These calculated values have been blurred a little, so none is exact

- InGaZnO4 (P2/m), one F atom in an interstitial position next to interstitial F, an ordered alloy: approximate HSE06 (remark: F_i can rearrange into a lower defect) binding energy of the 0 complex 2.18 eV
- cubic GaAs, complex of a N atom occupying an As site and a vacant As site: approximate HSE06 (remark: N_As–v_As can rearrange into a lower defect; v_As can rearrange into a lower defect) stabilization energy of the pair in N_As(0) + v_As(+1) → N_As–v_As(+1) 0.31 eV
- Hf0.5Zr0.5O2 in hafnia's polar orthorhombic form, with Hf and Zr in alternate (001) planes, substitutional La on the Zr site immediately neighbouring a single La atom replacing Zr: approximate HSE06 (remark: La_Zr–La_Zr(0) has rearranged away from the named sites; the host may rearrange around La_Zr–La_Zr(0)) pair binding energy (La_Zr(0) + La_Zr(0) → La_Zr–La_Zr(0)) 0.85 eV
- m-HfO2, single H interstitial next to a vacancy on the O sublattice: approximate HSE06 (remark: the atom fills the vacancy) binding energy of the neutral pair 2.61 eV
- zinc-blende GaP, +1 state of the interstitial Zr atom, unpaired electrons: 3: approximate HSE06 (remark: If the spin changes on the way, to 1 unpaired electrons, the barrier in r2SCAN could be as low as 1.49 eV; If the spin changes on the way, to 1 unpaired electrons, the barrier in HSE06 could be as low as 1.59 eV) migration barrier (in all three dimensions) 2.05 eV
- α-quartz SiO2, substitutional germanium on the silicon sublattice next to interstitial lithium: approximate HSE06 E(+1/-1) − E_VBM 5.44 eV
- BN (P63/mmc), migration of interstitial Zn, hexagonal, charge +2: approximate HSE06 long-range migration barrier (within the (0 0 1) plane) 0.07 eV
- tungstenite (WS2) (P63/mmc), nearest-neighbour configuration of the O-on-S substitution and O on the S sublattice: approximate HSE06 binding energy (positive if they attract) (O_S(0) + O_S(0) → O_S–O_S(0)) 0.38 eV
- monoclinic ZrO2, Ga_Zr substitution next to nitrogen on the oxygen site: approximate HSE06 (remark: Ga_Zr–N_O(+6) may not be converged; the host may rearrange around Ga_Zr(+1)) binding energy associated with Ga_Zr(+1) + N_O(+5) → Ga_Zr–N_O(+6) 2.17 eV
- cubic Y2O3, nearest-neighbour configuration of Si at a site normally held by Y and Zr substituting for Y: approximate HSE06 location of ε(+2/0) above the valence band edge 4.03 eV
- cubic InP (F-43m), oxygen substituting for phosphorus: approximate HSE06 (+1/0) level measured from the valence band maximum 1.03 eV
- alpha-Al2O3, Ti_Al substitution beside Mg substituting for Al: approximate HSE06 binding energy for Mg_Al(0) + Ti_Al(+1) → Mg_Al–Ti_Al(+1) 0.23 eV
- silicon, S on Si's site next to Zn on Si's site: approximate HSE06 binding energy (positive if they attract) (between neutral defects) 3.04 eV
- YF3, +5 state of Ta_int, orthorhombic: approximate HSE06 (remark: The lowest form's or the saddle's largest moves, in the smaller cell and then in HSE06, add up to over 0.8 Å, so HSE06's value is less sure) activation energy for migration (along [0 1 0]) 1.22 eV
- c-In2O3, C on O's site next to W on In's site: approximate HSE06 (remark: a level of C_O–W_In may be missing) position of the +3/+1 level above the VBM 1.87 eV
- β-Ga2O3, S_O-V_Ga complex: approximate HSE06 (remark: S_O–v_Ga can rearrange into a lower defect; v_Ga can rearrange into a lower defect) binding energy (Fermi level at the conduction band's bottom) 0.49 eV